crystal & space group & system & theory & remark & result \\
\hline
Sb & R-3m & dilute Mo solute & ML-r²SCAN+rVV10 & - & heat of solution from its element 2.26 eV \\
amorphous La$_{0.79}$Si$_{0.21}$O$_{1.605}$ & - & - & ML-r²SCAN & a learned potential made the glass & predicted gap with tail states 4.09 eV \\
amorphous Ge$_{35}$S$_{18}$Se$_{13}$Te$_{34}$ & - & - & ML-r²SCAN with HSE06's shift & a learned potential made the glass; this method failed a lab check & predicted Tauc gap 0.81 eV \\
BaHf3O7 & P21/m & (101) surface & ML-r²SCAN & - & surface energy 1.00 J/m2 \\